Machine-learning estimates, not calculations

Q: What does ML-estimated HSE06 hybrid DFT give for the lithium–niobium complex (LiSi–NbSi) in α-quartz O2Si?
A: The binding energy (positive if they attract) (Li_Si(-3) + Nb_Si(0) → Li_Si–Nb_Si(-3)) is 0.7 eV.

Q: What does surrogate HSE06 hybrid DFT give for the oxygen–copper complex (O_C–Cu_i) in 4H-CSi (P63mc, no. 186)?
A: The binding energy (positive if they attract) (Fermi level at mid-gap) is 0.41 eV.

Task: estimate the ML-predicted HSE06 hybrid DFT result for the zirconium–hydrogen complex (Zr_Hf–H_i) in monoclinic HfO2.
Answer: binding energy (positive if they attract) (Fermi level at mid-gap) 0.01 eV

Q: What does ML-predicted HSE06 hybrid DFT give for the calcium–manganese complex (CaAl–MnAl) in 2H-AlN?
A: The binding energy (positive if they attract) (between neutral defects) is 1.13 eV.

Q: What does estimated HSE06 hybrid DFT give for Au on Si's site next to interstitial N in diamond cubic Si (Fd-3m)?
A: The binding energy (positive if they attract) (Au_Si(-1) + N_i(0) → Au_Si–N_i(-1)) is 1.41 eV.

Task: estimate the ML-predicted HSE06 hybrid DFT result for the manganese–yttrium complex (MnB–YB) in h-BN (P63/mmc, no. 194).
Answer: binding energy (positive if they attract) (between neutral defects) 0.75 eV

Q: What does ML-HSE06 hybrid DFT give for C on Ge's site next to Ga on Ge's site in rutile GeO2 (P42/mnm)?
A: The binding energy (positive if they attract) (C_Ge(+1) + Ga_Ge(-1) → C_Ge–Ga_Ge(0)) is 0.74 eV.

Q: What does ML-estimated HSE06 hybrid DFT give for the oxygen–chromium complex (O_N–Cr_i) in wurtzite GaN?
A: The binding energy (positive if they attract) (O_N(+1) + Cr_i(+2) → O_N–Cr_i(+3)) is -1.19 eV.

Task: estimate the surrogate HSE06 hybrid DFT result for the silicon–chlorine complex (Si_Al–Cl_i) in alpha-Al2O3 (R-3c, no. 167).
Answer: binding energy (positive if they attract) (between neutral defects) 3.89 eV

Task: estimate the estimated HSE06 hybrid DFT result for the strontium–tantalum complex (SrZr–TaZr) in monoclinic O2Zr.
Answer: binding energy (positive if they attract) (Sr_Zr(0) + Ta_Zr(+1) + h⁺ → Sr_Zr–Ta_Zr(+2)) 0.38 eV

Task: estimate the ML-HSE06 hybrid DFT result for the chlorine–tantalum complex (ClP–TaIn) in zinc-blende InP.
Answer: binding energy (positive if they attract) (Cl_P(+1) + Ta_In(+1) → Cl_P–Ta_In(+2)) 0.58 eV

Q: What does estimated HSE06 hybrid DFT give for the carbon–fluorine complex (C_O–F_i) in C-type O3Y2?
A: The binding energy (positive if they attract) (C_O(+2) + F_i(-1) → C_O–F_i(+1)) is 2.08 eV.